Estimates, from a fitted model

For each compound: ML-estimated band gap energy [eV]; ML-estimated Debye temperature Θ_D [K]; ML-estimated thermal conductivity k [W/(m K)]; ML-estimated melting point [kelvin]
CaS3 [P-421m] = 2.5 328 2.2 1010
AsH9S4N2 = 2.9 245 1.7 458
Ba3Ho2(PO4)4 = 7.0 384 1.7 1765
GaTe0.64Se0.36 = 1.6 191 6.4 1106
K2Ba7Ta4Ge2S22 = 2.1 218 0.67 1419
Cs2PtO3 = 1.7 169 1.6 1127
Al3Tl3Si7Se20 = 2.4 183 0.63 981
Mn2H6Sr3As3O9 = 3.1 317 1.4 987
Tl2Ge(AsO3)2 = 3.2 230 1.2 855
RbLi5.6K1.4Si2O8 = 6.7 515 1.5 1303
Cs3YbMg5Ge3S14 = 2.7 242 1.2 1382
Cu2NCl = 2.0 217 2.3 762
In0.7Ga0.3AgSe2 = 1.4 177 0.63 1131
Ag2Zn3S4 = 2.4 259 1.1 1336
KRb2BiCl6 = 3.3 160 0.51 852
KAsP2S6 = 2.8 207 1.2 709